Estimates for ideal, clean interfaces

compound, method, remark, result
Al(001) on V2O5(001) (shcherbinaite structure), estimated r2SCAN+rVV10, this method failed a lab check: a work of adhesion's change between two substrates, work of separation (WoS) 2.21 J m⁻²
cubic HfB12(100) on cubic TmAu(100), estimated r2SCAN+rVV10, -, work of interfacial separation 4.05 J m⁻²
Au(111) on MoO2(100) (tugarinovite structure), estimated r2SCAN+rVV10, "this method has passed no lab check, and failed one on pairs that react", work of separation (WoS) 1.07 J m⁻²
tetragonal SnO2(110) on cubic Ag2O(100), estimated r2SCAN+rVV10, -, work of interfacial separation 1.16 J m⁻²
orthorhombic CsCuO(110) on cubic Tl2PtCl6(111), estimated r2SCAN+rVV10, -, work of interfacial separation 0.46 J m⁻²
tetragonal CoPt(101) on tetragonal LaOCl(001), estimated r2SCAN+rVV10, this method failed a lab check: work of separation, work of interfacial separation 0.47 J m⁻²
hexagonal ScB2(10-11) on hexagonal TiB2(10-12), estimated r2SCAN+rVV10, -, work of interfacial separation 3.37 J m⁻²
cubic LiTl(100) on cubic PrMg2(100), estimated r2SCAN+rVV10, -, work of interfacial separation 1.65 J m⁻²
Pb(111) on Sn-terminated Zr2SnC(0001), estimated r2SCAN+rVV10, "this method has passed no lab check, and failed one on pairs that react", work of separation (WoS) 1.55 J m⁻²
tetragonal Pd4S(001) on cubic LuRh2(110), estimated r2SCAN+rVV10, -, work of interfacial separation 4.12 J m⁻²
orthorhombic ThS2(100) on tetragonal Mg2NF(001), estimated r2SCAN+rVV10, -, work of interfacial separation 0.55 J m⁻²
tetragonal V3B2(201) on cubic ThRh3(110), estimated r2SCAN+rVV10, -, work of interfacial separation 5.32 J m⁻²
cubic TbMg(100) on cubic Nb3Au(111), estimated r2SCAN+rVV10, -, work of interfacial separation 3.16 J m⁻²
P-3m1 Ag2F(10-10) on Cmcm SrSn(010), estimated r2SCAN+rVV10, -, work of interfacial separation 2.01 J m⁻²
orthorhombic Ir2Si(001) on monoclinic Pt5Se4(001), estimated r2SCAN+rVV10, -, work of interfacial separation 2.02 J m⁻²
orthorhombic Cs2S(001) on tetragonal MgSiAs2(110), estimated r2SCAN+rVV10, -, work of interfacial separation 0.55 J m⁻²
trigonal MgI2(01-11) on orthorhombic ZnSb(001), estimated r2SCAN+rVV10, -, work of interfacial separation 0.21 J m⁻²
orthorhombic CuTe(001) on tetragonal VNi3(112), estimated r2SCAN+rVV10, -, work of interfacial separation 1.71 J m⁻²
monoclinic Cu6Sn5(110) on hexagonal NbGe2(0001), estimated r2SCAN+rVV10, -, work of interfacial separation 2.33 J m⁻²
rhombohedral RbTbSe2(10-14) on trigonal BaMg2Sb2(0001), estimated r2SCAN+rVV10, -, work of interfacial separation 0.66 J m⁻²
tetragonal MoSi2(101) on rhombohedral KNO3(11-20), estimated r2SCAN+rVV10, this method failed a lab check: work of separation, work of interfacial separation 1.11 J m⁻²
P63/mmc Ti3AlC2(0001) on Fd-3m ZrW2(111), estimated r2SCAN+rVV10, -, work of interfacial separation 5.5 J m⁻²
hexagonal Co(0001) on cubic PbS(110), estimated r2SCAN+rVV10, this method failed a lab check: work of separation, work of interfacial separation 1.67 J m⁻²
orthorhombic Cu3Sn(001) on cubic CoSi2(111), estimated r2SCAN+rVV10, -, work of interfacial separation 1.81 J m⁻²